Values estimated by a neural network for possibly hypothetical materials (not first-principles results):

ML-r²SCAN gives the (100) surface of Sr3In2Ga4 in C2/m a work function φ of 2.9 eV.
ML-HSE06 + spin-orbit coupling gives GaN/Mg0.125Zn0.875O on In0.375Al0.625N(10−10) (remark: this method failed a lab check) a valence-band offset (first layer minus the second layer) of 0.2 eV.
ML-r2SCAN+rVV10 with HSE06 band edges gives P6/mmm YGa2(0001) on C2/m Al2O3(100) (remark: this method failed a lab check) an electron injection barrier of 1.0 eV.
ML-r2SCAN, quasi-harmonic to first order predicts that La2Al2Ge3 in C2/m has an α_V/3 at 300 K (r2SCAN) of 11 ppm/K.
ML-r²SCAN gives Ac4PS3 in Cmmm a modulus of elasticity in shear of 41 GPa.
ML-r2SCAN+U+rVV10 predicts that CaZn4SnCl12 in C2/c has an average electron effective mass of 1.2 m_e.
ML-r2SCAN+rVV10 with HSE06 band edges predicts that Se on Al's site in Al2Se2S in I41md (remark: further charges may be stable) has an acceptor ionization energy (−/0) of 1.3 eV.
ML-r²SCAN gives the YNiIO6 (11-22) surface in P312 a surface formation energy of 1.2 J/m^2.